Machine-learning estimates, not calculations

crystal; symmetry; case; functional; remark; result
polar orthorhombic HfO2; -; substitutional In on the Hf site and Si at a site normally held by Hf on neighbouring sites; ML-HSE06; shallow levels aren't counted; transition level above valence band (-1/-2) 5.18 eV
rock-salt MgO; -; first-neighbour pair formed by Ti on the Mg sublattice and a single C interstitial; surrogate HSE06; shallow levels aren't counted; (-1/-2) level measured from the valence band maximum 5.99 eV
alpha-quartz SiO2; P3221; nearest-neighbor pair of a potassium interstitial and arsenic in place of one silicon atom; surrogate HSE06; shallow levels aren't counted; ε(0/-2) above the valence band maximum 7.1 eV
Hf0.5Zr0.5O2 in hafnia's polar orthorhombic form, with Hf and Zr in alternate (001) planes; -; complex of hafnium in place of one zirconium atom and an oxygen atom at an interstitial site; ML-estimated HSE06; shallow levels aren't counted; transition level above valence band (+2/0) 0.93 eV
crystalline InGaZnO4, with Ga and Zn ordered in rows; -; Sr on the In sublattice immediately neighbouring Zr substituting for Ga; ML-estimated HSE06; shallow levels aren't counted; (+1/0) level measured from the valence band maximum 0.21 eV
θ-Al2O3; -; Mg on Al's site next to Sn on Al's site; surrogate HSE06; shallow levels aren't counted; location of ε(0/-2) above the valence band edge 5.58 eV
wurtzite GaN; -; complex of a Se atom occupying a N site and interstitial Be; ML-HSE06; shallow levels aren't counted; +3/+1 level, VBM-referenced 2.83 eV
zinc-blende SiGe; -; one O atom in place of a host Si atom next to substitutional C on the Si site, an ordered alloy; ML-HSE06; shallow levels aren't counted; ε(0/-1) above the valence band maximum 0.97 eV
wurtzite AlN; P63mc; As on N's site next to Li on Al's site; ML-estimated HSE06; shallow levels aren't counted; transition level above valence band (+2/+1) 1.7 eV
germanium; -; extra Be atom between lattice sites and B at a site normally held by Ge side by side; ML-estimated HSE06; shallow levels aren't counted; +1/-1 charge-state transition energy above the VBM 0.56 eV
monoclinic ZrO2; -; Cl on the O site paired with Fe in place of one Zr atom; estimated HSE06; shallow levels aren't counted; (-1/-2) level measured from the valence band maximum 5.16 eV
3C-SiC; F-43m; Br at a Si site paired with O at a C site; estimated HSE06; shallow levels aren't counted; +3/+2 level relative to the VBM 0.52 eV
β-Si3N4; -; Si substituting for N beside P on the N site; ML-predicted HSE06; shallow levels aren't counted; transition level above valence band (+1/-1) 3.49 eV
hexagonal BN; -; nearest-neighbour configuration of one Cr atom in an interstitial position and substitutional B on the N site; ML-HSE06; shallow levels aren't counted; +2/+1 level relative to the VBM 0.72 eV
C; Fd-3m; nearest-neighbor pair of a Si_C substitution and a N_C substitution; ML-predicted HSE06; shallow levels aren't counted; transition level above valence band (0/-1) 4.3 eV
cubic In2O3; -; H_i interstitial beside Ca replacing an In atom; ML-HSE06; shallow levels aren't counted; location of ε(+1/0) above the valence band edge 0.33 eV
wurtzite ZnO; -; Hf_Zn-Hf_Zn complex; ML-estimated HSE06; shallow levels aren't counted; energy of the +4/+3 transition above the valence band top 2.04 eV
zircon-type HfSiO4; -; nearest-neighbor pair of a Co_i interstitial and C in place of one Si atom; surrogate HSE06; shallow levels aren't counted; location of ε(-2/-3) above the valence band edge 6.57 eV
bixbyite Sc2O3; -; Na interstitial directly beside Nb at a site normally held by Sc; ML-HSE06; shallow levels aren't counted; 0/-1 level relative to the VBM 5.3 eV
zinc-blende GaAs; -; phosphorus on the gallium site paired with a gallium vacancy; ML-predicted HSE06; shallow levels aren't counted; thermodynamic 0/-1 level above the valence band 0.28 eV
zinc-blende GaP; -; nearest-neighbor pair of a F interstitial and C replacing a Ga atom; estimated HSE06; shallow levels aren't counted; transition level above valence band (0/-2) 2.09 eV